# Machine-learning estimates for possibly hypothetical materials (not calculations)

PdSb on Si(001), with segregated Sc by ML-r²SCAN => interfacial energy 0.26 J m-2